Properties predicted by machine learning for real and hypothetical materials (not calculations):

ML-r²SCAN gives the (101̄1) surface of GaBO₃ (space group #167) a filled surface-state position with respect to the VB maximum of 0.66 eV. ML-r²SCAN+rVV10 predicts that the (111) surface of BaYCuSeS₂ (space group #63) has a filled surface-state position with respect to the VB maximum of 0.58 eV. ML-r²SCAN gives the (10-11) surface of SrZr4(PO4)6 (space group R-3) a filled surface-state position with respect to the VB maximum of 0.98 eV. ML-r²SCAN predicts that the (112̄6) surface of BaTiN₂ (space group #166) has a filled surface-state position with respect to the VB maximum of 0.137 eV. ML-r²SCAN gives the (100) surface of SrCaO2 (space group I41/amd) a filled surface-state position with respect to the VB maximum of 0.170 eV. ML-r²SCAN+rVV10 predicts that the (101̄1) surface of Na₄FeBr₆ (space group #167) has a filled surface-state position with respect to the VB maximum of 0.209 eV. ML-r²SCAN predicts that the (210) surface of Hf2Ge3PbO11 (space group P23) has a filled surface-state position with respect to the VB maximum of 1.01 eV. ML-r²SCAN gives the (110) surface of Li4Ga3Si3O12H (space group P-43n) a filled surface-state position with respect to the VB maximum of 1.07 eV. ML-r²SCAN+U predicts that the (0001) surface of YMo3(BO3)4 (space group R32) has a filled surface-state position with respect to the VB maximum of 0.448 eV. ML-r²SCAN gives the (101) surface of Cs5MgRuF10 (space group Imma) a filled surface-state position with respect to the VB maximum of 0.193 eV. ML-r²SCAN predicts that the (01-1) surface of ZrAs2Se2Cl6O8 (space group P-1) has a filled surface-state position with respect to the VB maximum of 0.217 eV. ML-r²SCAN+U predicts that the (121) surface of SrMnO₃ (space group #62) has a filled surface-state position with respect to the VB maximum of 0.328 eV. ML-r²SCAN predicts that the (311̄) surface of BaCa₂Mg₂TiSnN₆ (space group #10) has a filled surface-state position with respect to the VB maximum of 0.256 eV. ML-r²SCAN gives the (11-26) surface of Y2(CN2)3 (space group R-3c) a filled surface-state position with respect to the VB maximum of 0.92 eV. ML-r²SCAN+U predicts that the (100) surface of Pb₃CO₄F₂ (space group #62) has a filled surface-state position with respect to the VB maximum of 0.188 eV. ML-r²SCAN predicts that the (110) surface of Y₂MgGe₂O₈ (space group #15) has a filled surface-state position with respect to the VB maximum of 0.59 eV.